Within ML-HSE06 + SOC, InAlP (In fraction 0.3125)/Si0.09375Ge0.875Sn0.03125, coherently strained to (110)-oriented ZnSe (remark: this method failed a lab check) is found to have a valence band offset of the first layer with respect to the second layer of -1.47 eV.

CdMgS (Cd fraction 0.3125)/aluminum arsenide, coherently strained to (001)-oriented GaAs was studied in ML-HSE06 + SOC (remark: this method failed a lab check), where its valence band offset of the first layer with respect to the second layer equals -1.74 eV.

In0.0625Ga0.9375Sb/In0.375Ga0.625As0.4375Sb0.5625 on InP(001) was studied in ML-HSE06 + SOC (remark: this method failed a lab check), where its valence band offset of the first layer with respect to the second layer equals 0.29 eV.

germanium/GaAsP (P fraction 0.625), coherently strained to (001)-oriented GaAs was studied in ML-HSE06 + SOC (remark: this method failed a lab check), where its valence band offset of the first layer with respect to the second layer equals 0.73 eV.

Within ML-HSE06 + SOC, Zn0.9375Mg0.0625S0.25Te0.75/InAlSb (In fraction 0.5625), coherently strained to (001)-oriented InP (remark: this method failed a lab check) is found to have a valence band offset of the first layer with respect to the second layer of -1.08 eV.

Al0.625Ga0.375P/AlP on GaAs0.25P0.75(001) was studied in ML-HSE06 + SOC (remark: this method failed a lab check), where its valence band offset of the first layer with respect to the second layer equals 0.24 eV.

InAlN (In fraction 0.25)/In0.125Al0.625Ga0.25N, coherently strained to (0001)-oriented AlN was studied in ML-HSE06 + SOC (remark: this method failed a lab check), where its valence band offset of the first layer with respect to the second layer equals 0.11 eV.

In0.1875Al0.6875Ga0.125As0.375P0.625/InP on GaAs(001) was studied in ML-HSE06 + SOC (remark: this method failed a lab check), where its valence band offset of the first layer with respect to the second layer equals -0.30 eV.

ZnCdSe (Zn fraction 0.4375)/ZnSSe (Se fraction 0.5), coherently strained to (110)-oriented InP was studied in ML-HSE06 + SOC (remark: this method failed a lab check), where its valence band offset of the first layer with respect to the second layer equals 0.00 eV.

In0.3125Ga0.6875As0.75Sb0.25/InAlAs (In fraction 0.0625), coherently strained to (001)-oriented InP was studied in ML-HSE06 + SOC (remark: this method failed a lab check), where its valence band offset of the first layer with respect to the second layer equals 0.65 eV.

CdMgS (Cd fraction 0.875)/InAlP (In fraction 0.5), coherently strained to (110)-oriented Ge was studied in ML-HSE06 + SOC (remark: this method failed a lab check), where its valence band offset of the first layer with respect to the second layer equals -0.78 eV.

Within ML-HSE06 + SOC, AlAs0.125P0.375Sb0.5/In0.625Ga0.375As0.8125P0.1875, coherently strained to (110)-oriented InP (remark: this method failed a lab check) is found to have a valence band offset of the first layer with respect to the second layer of -0.05 eV.

GaAsSb (Sb fraction 0.125)/Al0.5625Ga0.4375As0.6875Sb0.3125, coherently strained to (001)-oriented GaP0.875Sb0.125 was studied in ML-HSE06 + SOC (remark: this method failed a lab check), where its valence band offset of the first layer with respect to the second layer equals -0.01 eV.

GaAsP (P fraction 0.5)/aluminum phosphide, coherently strained to (001)-oriented Al0.5Ga0.5As was studied in ML-HSE06 + SOC (remark: this method failed a lab check), where its valence band offset of the first layer with respect to the second layer equals 0.76 eV.

Within ML-HSE06 + SOC, Zn0.1875Cd0.8125Se/Ge on InP(001) (remark: this method failed a lab check) is found to have a valence band offset of the first layer with respect to the second layer of -1.35 eV.

GaAsSb (Sb fraction 0.5)/AlAsP (P fraction 0.0625), coherently strained to (001)-oriented GaAs was studied in ML-HSE06 + SOC (remark: this method failed a lab check), where its valence band offset of the first layer with respect to the second layer equals 1.29 eV.

Within ML-HSE06 + SOC, InAs/MgSe0.9375Te0.0625 on In0.75Al0.25As(110) (remark: this method failed a lab check) is found to have a valence band offset of the first layer with respect to the second layer of 1.66 eV.

Within ML-HSE06 + SOC, Al0.25Ga0.75As0.8125P0.1875/Al0.6875Ga0.3125As0.5625P0.4375 on GaSb(001) (remark: this method failed a lab check) is found to have a valence band offset of the first layer with respect to the second layer of 0.27 eV.

Within ML-HSE06 + SOC, AlAsP (P fraction 0.375)/InAlP (In fraction 0.3125), coherently strained to (001)-oriented GaAs (remark: this method failed a lab check) is found to have a valence band offset of the first layer with respect to the second layer of 0.13 eV.

zinc telluride/gallium phosphide, coherently strained to (001)-oriented GaAs was studied in ML-HSE06 + SOC (remark: this method failed a lab check), where its valence band offset of the first layer with respect to the second layer equals 0.63 eV.

Within ML-HSE06 + SOC, cadmium selenide/HgCdSe (Hg fraction 0.0625), coherently strained to (001)-oriented InP (remark: this method failed a lab check) is found to have a valence band offset of the first layer with respect to the second layer of -0.05 eV.

Within ML-HSE06 + SOC, ZnCdTe (Zn fraction 0.625)/ZnCdTe (Zn fraction 0.75), coherently strained to (001)-oriented GaSb (remark: this method failed a lab check) is found to have a valence band offset of the first layer with respect to the second layer of 0.03 eV.

Within ML-HSE06 + SOC, GaAsSb (Sb fraction 0.3125)/InGaP (In fraction 0.5), coherently strained to (110)-oriented GaAs (remark: this method failed a lab check) is found to have a valence band offset of the first layer with respect to the second layer of 0.94 eV.

Within ML-HSE06 + SOC, Si0.21875Ge0.78125/Si0.5Ge0.5 on Ge0.9Sn0.1(001) (remark: this method failed a lab check) is found to have a valence band offset of the first layer with respect to the second layer of 0.14 eV.

Within ML-HSE06 + SOC, InGaAs (In fraction 0.5625)/Al0.375Ga0.625As0.4375Sb0.5625, coherently strained to (001)-oriented InP (remark: this method failed a lab check) is found to have a valence band offset of the first layer with respect to the second layer of -0.28 eV.

Within ML-HSE06 + SOC, In0.0625Al0.6875Ga0.25N/AlGaN (Al fraction 0.5), coherently strained to (10−10)-oriented GaN (remark: this method failed a lab check) is found to have a valence band offset of the first layer with respect to the second layer of -0.08 eV.

InAlP (In fraction 0.6875)/In0.25Al0.75As0.25Sb0.75, coherently strained to (001)-oriented InP was studied in ML-HSE06 + SOC (remark: this method failed a lab check), where its valence band offset of the first layer with respect to the second layer equals -0.95 eV.

In0.3125Ga0.6875As0.6875P0.3125/Zn0.6875Mg0.3125S0.5625Se0.4375, coherently strained to (001)-oriented GaAs was studied in ML-HSE06 + SOC (remark: this method failed a lab check), where its valence band offset of the first layer with respect to the second layer equals 1.41 eV.

In0.0625Ga0.9375As0.6875P0.3125/InP on InP(001) was studied in ML-HSE06 + SOC (remark: this method failed a lab check), where its valence band offset of the first layer with respect to the second layer equals 0.54 eV.

Al0.0625Ga0.9375As0.5625Sb0.4375/In0.3125Ga0.6875As0.8125P0.1875, coherently strained to (001)-oriented AlAs0.25Sb0.75 was studied in ML-HSE06 + SOC (remark: this method failed a lab check), where its valence band offset of the first layer with respect to the second layer equals 0.22 eV.

Within ML-HSE06 + SOC, Al0.375Ga0.625As0.875P0.125/indium arsenide, coherently strained to (001)-oriented AlAs0.4375P0.5625 (remark: this method failed a lab check) is found to have a valence band offset of the first layer with respect to the second layer of -0.63 eV.

Within ML-HSE06 + SOC, Cd0.625Mg0.375Te/InSb on InSb(001) (remark: this method failed a lab check) is found to have a valence band offset of the first layer with respect to the second layer of -0.92 eV.